# Approximate values from a learned model for possibly hypothetical materials (not simulated directly)

Crystal & Method & Remark & p-type Schottky barrier [eV] \\
\hline
P4/nmm PaAs2(101) on I4/mmm BaO2(110) & ML-r²SCAN+rVV10 with HSE06 band edges & this method failed a lab check & 2.3 \\
rhombohedral B$_{13}$C$_{2}$(0001) on a tetragonal K$_{2}$HgO$_{2}$(110) substrate & ML-r²SCAN+rVV10 with HSE06 band edges & this method failed a lab check & 2.7 \\
P63/mmc Dy(0001) on Pnma BiF3(101) & ML-r²SCAN+rVV10 with HSE06 band edges & this method failed a lab check; 4f levels left out & 4.4 \\
orthorhombic AuSn$_{4}$(010) on a monoclinic ScTaO$_{4}$(110) substrate, lattice match 2 & ML-r²SCAN+rVV10 with HSE06 band edges & this method failed a lab check & 4.2 \\
orthorhombic Pt$_{2}$Ge$_{3}$(001) on a trigonal HfS$_{2}$(0001) substrate & ML-r²SCAN+rVV10 with HSE06 band edges & this method failed a lab check & 1.6 \\
cubic Ta(100) on a rhombohedral B$_{6}$As(01$\bar{1}$2) substrate & ML-r²SCAN+rVV10 with HSE06 band edges & this method failed a lab check & 2.2 \\
tetragonal NbRu(101) on an orthorhombic Ba$_{2}$ZnBi$_{2}$(110) substrate & ML-r²SCAN+rVV10 with HSE06 band edges & this method failed a lab check & 0.0 \\
cubic Ag(110) on a cubic SiC$_{2}$N$_{4}$(110) substrate & ML-r²SCAN+rVV10 with HSE06 band edges & this method failed a lab check & 2.7 \\
cubic Ag(111) on a rhombohedral CaPtF$_{6}$(12$\bar{3}$2) substrate & ML-r²SCAN+rVV10 with HSE06 band edges & this method failed a lab check & 3.6 \\
hexagonal LaGa$_{2}$(10$\bar{1}$1) on a GaSe(0001) [P$\bar{6}$m2] substrate & ML-r²SCAN+rVV10 with HSE06 band edges & this method failed a lab check & 1.5 \\
Fm-3m Pt(100) on I-42d CdGeAs2(101) & ML-r²SCAN+rVV10 with HSE06 band edges & this method failed a lab check & 0.2 \\
cubic SrHg(110) on a 4H SiC(11$\bar{2}$0) substrate, lattice match 2 & ML-r²SCAN+rVV10 with HSE06 band edges & this method failed a lab check & 1.4 \\
orthorhombic BaPd(010) on a SiO$_{2}$(110) [I$\bar{4}$2d] substrate & ML-r²SCAN+rVV10 with HSE06 band edges & this method failed a lab check & 5.6 \\
cubic Au(111) on a rhombohedral KTbS$_{2}$(10$\bar{1}$4) substrate & ML-r²SCAN+rVV10 with HSE06 band edges & this method failed a lab check; 4f levels left out & 1.8 \\
cubic LaBi(100) on a tetragonal SrWO$_{4}$(101) substrate & ML-r²SCAN+rVV10 with HSE06 band edges & this method failed a lab check & 4.8 \\
cubic NbN(100) on a monoclinic Y$_{2}$Si$_{2}$O$_{7}$(110) substrate & ML-r²SCAN+rVV10 with HSE06 band edges & this method failed a lab check & 5.0 \\
P63/mmc Ti3Al(10-10) on Cmce BaSiN2(010) & ML-r²SCAN+rVV10 with HSE06 band edges & this method failed a lab check & 2.4 \\
orthorhombic TaB(111) on a rhombohedral SnSb$_{2}$Te$_{4}$(0001) substrate & ML-r²SCAN+rVV10 with HSE06 band edges & this method failed a lab check & 0.3 \\
I4/mcm Pt3Ge(112) on F-43m GaSb(110) & ML-r²SCAN+rVV10 with HSE06 band edges & this method failed a lab check & 0.2 \\
cubic Au(111) on an orthorhombic AgCuS(010) substrate & ML-r²SCAN+rVV10 with HSE06 band edges & this method failed a lab check & 0.5 \\
cubic NbN(100) on an orthorhombic BaZnOS(010) substrate & ML-r²SCAN+rVV10 with HSE06 band edges & this method failed a lab check & 3.1 \\
rhombohedral Bi$_{3}$Se$_{4}$(0001) on a tetragonal HfO$_{2}$(001) substrate & ML-r²SCAN+rVV10 with HSE06 band edges & this method failed a lab check & 4.0 \\
hexagonal Ru(10$\bar{1}$0) on an orthorhombic BaMgF$_{4}$(010) substrate & ML-r²SCAN+rVV10 with HSE06 band edges & this method failed a lab check & 6.5 \\
orthorhombic PtGe$_{2}$(101) on an orthorhombic GdAlO$_{3}$(100) substrate & ML-r²SCAN+rVV10 with HSE06 band edges & this method failed a lab check; 4f levels left out & 3.9 \\